A machine-learned model estimated all of the following values to approximate the stated functional; they are not calculations or measurements. Some random noise has been added.

For the segregation energy (final minus initial energy as the dopant leaves the semiconductor interior for the best interface site) for an interstitial B atom at the plane of contact between amorphous SiO1.22N0.52 and SiGe(001) (remark: an idealized interface; a learned potential made the glass), the surrogate r2SCAN value is -4.5 eV.
Applied to the Si-on-Ge substitution in the interfacial region of NbB/Ge(111) (remark: an idealized interface), surrogate r2SCAN gives the interfacial segregation energy (energy at the preferred interface site, taking the semiconductor interior as zero) as -0.3 eV.
With exchange and correlation described by surrogate r2SCAN, the dopant segregation energy for Rh2Si on SiGe(001) with Mo at an interstitial site at the interface (remark: an idealized interface) is about -2.31 eV.
At the surrogate r2SCAN level, the solute segregation energy (energy with the dopant at its preferred interface site less that with it in the semiconductor) for Sn on a host lattice site at the buried interface of Sb (arsenic type)-covered Si(001) (remark: an idealized interface) is -0.6 eV.
For one Ta atom in an interstitial position at the interface of Si(111) with an overlayer of Mo3Ga (relaxed from COD 4003990) (remark: an idealized interface), the solute segregation energy (energy with the dopant at its preferred interface site less that with it in the semiconductor) at the surrogate r2SCAN level of theory is -3.0 eV.
